Estimated by a model fitted to DFT

Crystal  Method  Remark  Work of separation [J/m²]
P4/nmm ZrS(001) on P42/mnm MgSb2O6(001)  ML-r2SCAN+rVV10  this method failed a lab check: work of separation  3.41
film of WC(10-10) on Ba2ZnO3(001)  ML-r2SCAN+rVV10  this method failed a lab check: work of separation  1.37
film of Zr2Ni(110) on AuZn(111)  ML-r2SCAN+rVV10  -  3.53
Fm-3m Ca(110) on P6/mmm YbSi2(11-21)  ML-r2SCAN+rVV10  -  2.23